# Predictions of a model fitted to DFT for known or invented materials (not calculations)

With ML-DFT (r2SCAN), we obtain for ScGaS3 (Pnma) a highest infrared-active longitudinal optical mode frequency of 417 cm^-1.

Calculations on Sr3Y2Ge3O12 garnet with ML-DFT (r2SCAN) yield a highest infrared-active longitudinal optical mode frequency of 772 cm^-1.

With ML-r²SCAN+U and HSE06, we obtain for Na2Ti2MnS4O13 (P-1) a highest infrared-active longitudinal optical mode frequency of 1119 cm^-1.

With ML-DFT (r2SCAN), we obtain for Al3Co(CN)6 (P21/c) a highest infrared-active longitudinal optical mode frequency of 2267 cm^-1.

Calculations on LaInIrO6 (P-31c) with ML-r²SCAN and HSE06 yield a highest infrared-active longitudinal optical mode frequency of 684 cm^-1.

With ML-r²SCAN and r²SCAN+rVV10, we obtain for C22H44N2O4 (P-1) a highest infrared-active longitudinal optical mode frequency of 3204 cm^-1.

Calculations on CaMnBi2Sb2O8 (P-1) with ML-DFT (r2SCAN) yield a highest infrared-active longitudinal optical mode frequency of 692 cm^-1.

With ML-DFT (r2SCAN), we obtain for Tb4N2S3 (C2/m) a highest infrared-active longitudinal optical mode frequency of 685 cm^-1.

Calculations on TiZn(BO3)2 (R-3) with ML-DFT (r2SCAN) yield a highest infrared-active longitudinal optical mode frequency of 1386 cm^-1.

Calculations on MgVSO4 (C2/c) with ML-r²SCAN+U and HSE06 yield a highest infrared-active longitudinal optical mode frequency of 994 cm^-1.

With ML-DFT (r2SCAN), we obtain for BaCu2P2Se6 (P-1) a highest infrared-active longitudinal optical mode frequency of 473 cm^-1.

Calculations on Sr10Mg3Mn2As5P5 (P63mc) with ML-r²SCAN+rVV10 and r²SCAN yield a highest infrared-active longitudinal optical mode frequency of 343 cm^-1.

Calculations on Sr2VAs3 (C2/c) with ML-DFT (r2SCAN) yield a highest infrared-active longitudinal optical mode frequency of 341 cm^-1.

Calculations on Cs2SrNbV3O14 (Pm) with ML-r²SCAN+U and HSE06 yield a highest infrared-active longitudinal optical mode frequency of 1122 cm^-1.

With ML-r²SCAN and HSE06, we obtain for Na3Al2(PO4)3 (Ia-3d) a highest infrared-active longitudinal optical mode frequency of 1172 cm^-1.

Calculations on Li3CaSiN3 (R-3) with ML-r²SCAN and HSE06 yield a highest infrared-active longitudinal optical mode frequency of 929 cm^-1.

With ML-DFT (r2SCAN), we obtain for KSmAs2S6 (P21) a highest infrared-active longitudinal optical mode frequency of 454 cm^-1.

Calculations on GeS2 (Pm) with ML-DFT (r2SCAN) yield a highest infrared-active longitudinal optical mode frequency of 455 cm^-1.

With ML-r²SCAN+rVV10 and r²SCAN, we obtain for InSiTeS (P-1) a highest infrared-active longitudinal optical mode frequency of 524 cm^-1.

With ML-DFT (r2SCAN), we obtain for BaGaB7O13 (I212121) a highest infrared-active longitudinal optical mode frequency of 1524 cm^-1.

Calculations on CaTi(SeO4)3 (R3c) with ML-DFT (r2SCAN) yield a highest infrared-active longitudinal optical mode frequency of 1022 cm^-1.

Calculations on C9H14O6 (P21) with ML-DFT (r2SCAN) yield a highest infrared-active longitudinal optical mode frequency of 3295 cm^-1.

Calculations on Ba2CaP2 (Cmc21) with ML-r²SCAN+rVV10 and r²SCAN yield a highest infrared-active longitudinal optical mode frequency of 316 cm^-1.

With ML-DFT (r2SCAN), we obtain for Sc3Tl3Mo4W2O24 (P-3m1) a highest infrared-active longitudinal optical mode frequency of 995 cm^-1.

Calculations on Na3MoO3F3 (R3) with ML-DFT (r2SCAN) yield a highest infrared-active longitudinal optical mode frequency of 947 cm^-1.

Calculations on GeHgSb2O7 (P-1) with ML-DFT (r2SCAN) yield a highest infrared-active longitudinal optical mode frequency of 833 cm^-1.

With ML-r²SCAN and r²SCAN+rVV10, we obtain for Bi2MoO6 (P-421m) a highest infrared-active longitudinal optical mode frequency of 884 cm^-1.

Calculations on TlCl2 (Pnna) with ML-r²SCAN and r²SCAN+rVV10 yield a highest infrared-active longitudinal optical mode frequency of 309 cm^-1.

Calculations on SnOF2 (C2/m) with ML-r²SCAN and r²SCAN+rVV10 yield a highest infrared-active longitudinal optical mode frequency of 860 cm^-1.

Calculations on Rb3ReWO8 (Pmc21) with ML-r²SCAN+rVV10 and r²SCAN yield a highest infrared-active longitudinal optical mode frequency of 1004 cm^-1.

With ML-r²SCAN+U and HSE06, we obtain for Cs2MnCl6 (Fm-3m) a highest infrared-active longitudinal optical mode frequency of 350 cm^-1.

With ML-PBEsol+U, we obtain for CuMgPdO4 (Imma) a highest infrared-active longitudinal optical mode frequency of 667 cm^-1.